Estimated by a model fitted to DFT

formula & method & remark & result \\
\hline
Au(001)/MgO(110) (rock salt structure) stack & ML-r2SCAN+rVV10 & this method failed a lab check: a work of adhesion's change between two substrates & interface separation energy 1.38 J/m2 \\
Fm-3m ThSe(100) on P-3m1 TiSe2(0001) & ML-r2SCAN+rVV10 & - & work of separation per unit area 1.49 J/m2 \\
orthorhombic MoGe₂(001) deposited on cubic ScSb(100) & ML-r2SCAN+rVV10 & - & work of separation per unit area 1.78 J/m2 \\
tetragonal TaP(101) deposited on orthorhombic Nb₅B₆(010) & ML-r2SCAN+rVV10 & - & work of separation per unit area 3.95 J/m2 \\